Estimates, from a fitted model

For each compound: ML-estimated volume per atom [Å^3]; ML-estimated Debye temperature [kelvins]; ML-estimated incompressibility [GPa]; ML-estimated energy of formation [eV/atom]
VSc7 (No. 139): 23.4, 340, 60, -0.06
Nd2Co2GeC: 18.11, 290, 110, -0.52
Li4Br2O: 15.39, 360, 37, -1.90
Gd0.85Y0.15: 32.9, 180, 37, -0.09
Ba2Lu0.05Y0.95C2O6F3: 13.86, 340, 66, -3.06
CeCuW2O8: 13.00, 320, 100, -2.41
In0.81Ga0.19As (No. 216): 26.8, 250, 61, -0.30
CsCa0.9K0.09Cl2.91: 32.0, 210, 24, -2.64
Cs9Sc2Ga5Ge6O27: 17.60, 310, 59, -2.31
SrYMgSbO6: 12.39, 530, 150, -2.98
Bi4Te6.92SnSe0.08: 33.2, 150, 36, -0.22
Rb2ZnF6: 16.29, 230, 26, -2.33
CeAsPt: 21.6, 230, 100, -1.32
Se0.236Sn0.724Co0.03Mn0.01Te: 30.1, 160, 34, -0.28
SrP12: 21.4, 310, 27, -0.26
Ce8Cd18P11: 23.1, 240, 66, -0.72
Cl6Cu3H2Rb5: 25.3, 180, 21, -1.39
BaSi2Cu2: 19.26, 340, 69, -0.34
Y2Te: 28.3, 240, 60, -1.12
H7AuPd6ICl3O: 14.68, 170, 42, -0.41
RbO6Ga4B2S: 16.11, 330, 52, -2.08
Li7DyTi3Mo2O17: 10.88, 500, 90, -2.72
LaO0.25F0.75BiSe2: 24.7, 200, 59, -1.94
RbCr5O8: 11.06, 540, 170, -2.32